Surrogate-model predictions

1. orthorhombic Mo$_2$C(010) on a rhombohedral CaMgC$_2$O$_6$(10$\bar{1}$4) substrate: ML-estimated r²SCAN+rVV10 (remark: this method failed a lab check: work of separation) interface separation energy 1.2 J m-2
2. cubic Rb$_2$Te(111) on a cubic ZnFe$_2$O$_4$(111) substrate: ML-estimated r²SCAN+rVV10 interface separation energy 1 J m-2
3. cubic Fe(100) on an α-Pt$_2$Si(100) substrate: ML-estimated r²SCAN+rVV10 interface separation energy 3.7 J m-2
4. tetragonal NbAs(101) on an orthorhombic NiSi(011) substrate: ML-estimated r²SCAN+rVV10 interface separation energy 2.5 J m-2
5. orthorhombic perovskite-structured YAlO$_3$(100) covered by NiAl(110): ML-estimated r²SCAN+rVV10 (remark: this method failed a lab check: a work of adhesion's change between two substrates) work of interfacial separation per unit area 1.4 J m-2
6. Im-3m Ta(100) on Pna21 CdP2(010): ML-estimated r²SCAN+rVV10 (remark: this method failed a lab check: work of separation) interface separation energy 3.4 J m-2
7. hexagonal CdSe(11$\bar{2}$0) on an orthorhombic YAlO$_3$(001) substrate: ML-estimated r²SCAN+rVV10 interface separation energy 0.5 J m-2
8. B2 TiTc(111) on a CsCl-type NdCd(110) substrate: ML-estimated r²SCAN+rVV10 interface separation energy 3.4 J m-2